Learned estimates of DFT results (not first-principles results)

Compound, Symmetry, Method, Resistivity ρ at 300 K [micro-ohm cm]
Ti3Al4Zn2, "Cm, no. 8", ML-r2SCAN, 35.5
Ba2IrCuAl4, "Amm2, no. 38", ML-r2SCAN, 35.2
Ce2Cu3Zn, "Pm, no. 6", ML-r2SCAN, 69
ZrNb4C4, "P-1, no. 2", ML-r2SCAN, 35.7